Properties predicted by machine learning:

Calculations on Mo(110) in contact with NaF(001) with ML-r2SCAN+rVV10 (remark: this method failed a lab check) yield an interfacial cleavage energy of 0.41 J m-2.
Calculations on Ca(001) in contact with MoB(110) with ML-r2SCAN+rVV10 (remark: this method failed a lab check) yield an interfacial cleavage energy of 2.19 J m-2.